# Neural-network predictions for real and hypothetical materials (not first-principles results)

ML-r2SCAN run on MgZn2Te3 [No. 9] finished: m_e* = 0.152 m_0
ML-HSE06 run on HfTcRhAl [F-43m] finished: predicted energy band gap = 0.00 eV
ML-r2SCAN+rVV10 run on Cr2AlBSe4(100) [No. 82] finished: surface energy γ = 0.58 J m⁻²
an ML model of a dielectric-dependent hybrid with spin–orbit coupling run on β-Al1.25Ga0.75O3/β-Al1.5In0.25Ga0.25O3 on β-Ga2O3(001) (remark: this method failed a lab check) finished: conduction band offset ΔE_c (positive if lower in β-Al1.25Ga0.75O3) = -0.22 eV
ML-r2SCAN+rVV10 run on 1L Sb2Te3 in contact with Pd(110) finished: unrelaxed work of separation W_sep = 2.59 J m⁻²
ML-r2SCAN+rVV10 run on amorphous Sb30Ge12S47Te11 (remark: a learned potential made the glass) finished: formation energy per atom = -0.16 eV per atom
ML-r2SCAN+rVV10 run on 1L h-BN in contact with Sn(100) finished: unrelaxed work of separation W_sep = 0.30 J m⁻²
ML-r2SCAN run on Zr5Zn6Ge [No. 10] finished: shear elastic modulus = 50 GPa
ML-r2SCAN+rVV10 with HSE06 band edges run on PdGeO4 [No. 12], Y substituting for Pd (remark: further charges may be stable) finished: (0/1-) charge transition level above the VBM = 1.28 eV
ML-r2SCAN run on Sr4AlGa3Pd4Pt4 [No. 119] finished: predicted energy band gap = 0.00 eV
an ML model of a dielectric-dependent hybrid with spin–orbit coupling run on PbHfxSn1−xO3 (x = 0.25)/YGaO3 interface on a (001) SrTiO3 substrate (remark: this method failed a lab check) finished: conduction band offset ΔE_c (positive if lower in PbHf0.25Sn0.75O3) = 1.85 eV
ML-r2SCAN run on Mg2AlTiSi2O9F [No. 2] finished: formation energy = -3.21 eV per atom
ML-r2SCAN run on CaHfN2(001) [No. 129] finished: surface energy γ = 1.00 J m⁻²
ML-r2SCAN run on wurtzite-stannite copper zinc silicon sulfide, 300 K finished: k_L (no isotope scattering) = 7.2 W/(m K)
ML-r2SCAN run on La2Ru2Si [No. 15] finished: bulk elastic modulus = 96 GPa
ML-r2SCAN run on PdMg [P213], (210) surface finished: WF = 3.97 eV
ML-r2SCAN run on Ta3Co2Ni10 [Pm-3m], Ni and Ta on each other's sites, charge: 0 finished: ΔE for site exchange of a nearby atom pair = 1.43 eV
ML-r2SCAN+rVV10 with HSE06 band edges run on Mo(110) on Si3N4(10−10) (α-silicon nitride structure) finished: Schottky barrier height for electrons = 3.63 eV
ML-r2SCAN run on Pt3In2 [No. 194] finished: electrical resistivity at 300 K = 12.2 micro-ohm cm
ML-r2SCAN with HSE06 band edges run on interface between Nb3Sb and diamond(111) (remark: this method failed a lab check) finished: Schottky barrier height for electrons = 3.99 eV
ML-r2SCAN run on CaMgNi2 [No. 51] finished: shear elastic modulus = 32.2 GPa
ML-r2SCAN run on Ca6P3Br3F [No. 62] finished: predicted energy band gap = 0.13 eV
ML-r2SCAN run on Si3O [R-3c], (11-26) surface finished: surface energy γ = 1.10 J m⁻²
ML-r2SCAN+rVV10 run on cubic Cu3TaSe4(110)/tetragonal ZnSiAs2(110) (remark: this method failed a lab check) finished: W_sep = 0.69 J m⁻²